However they are worded, all statements below give machine-learned estimates of the named method's results, not calculations or measurements. Some random noise has been added.

With the surrogate HSE06 functional, the binding energy (positive if they attract) (between neutral defects) for the gallium-nickel pair (Ga_Si–Ni_Si) in zinc blende SiGe (ordered alloy) works out to 0.4 eV.
Result for the Ru_i defect at the junction of a-Sc0.9Hf0.1O1.55 and Si(001) (remark: an idealized interface; a learned potential made the glass), surrogate r2SCAN level, interfacial dopant segregation energy: -0.3 eV.
Question: For an overlayer of Ag(111) on GeO2(101) (rutile type) with 14.1 H atoms per square nanometre at the buried interface (remark: not checked against measurements), what is the separation energy per unit area (after relaxation, impurity kept on the side that minimizes the energy) in surrogate r2SCAN? Answer: about 0.3 J m⁻².
For the Mg_Si–Pd_Si complex in zinc-blende SiGe (alloy with ordered site occupancy), surrogate HSE06 gives the E_bind (energy cost of separating the pair) for neutral pair from neutral constituents as about 0.3 eV.
If surrogate r2SCAN is used for a substitutional Be atom at the buried interface of Tl (hcp)-covered Ge(111) (remark: an idealized interface), the resulting interface segregation energy is about -0.09 eV.
Applied to Ru(0001) deposited over 9.2 atoms/nm² of C on Ti-terminated tetragonal perovskite-type PbTiO3(100) (remark: not checked against measurements), surrogate r2SCAN gives the work of separation after relaxation as about 1.28 J m⁻².
Question: For an interface between Rh and Ge(001) containing In on the Ge sublattice (remark: an idealized interface), what is the interface segregation energy (referenced to the dopant inside the semiconductor, negative if the best interface site attracts it) in surrogate r2SCAN? Answer: -1.4 eV.
The predicted binding energy of the complex for neutral defects (> 0 is attractive) for Al at an interstitial site adjacent to Zn at an interstitial site in diamond-cubic germanium (Fd-3m), using surrogate HSE06, is 1.0 eV.
Surrogate HSE06 puts the total binding energy for a cluster of three N and one Ga substituted next to a vacancy in diamond cubic Si (Fd-3m) (remark: all defects neutral) at about 8.6 eV.
Surrogate r2SCAN puts the minimum segregation energy (interface minus semiconductor interior, at the most favourable site) for TiNi2Ga on Si(001) with an extra Mo atom between lattice sites at the interface (remark: an idealized interface) at about -2.02 eV.
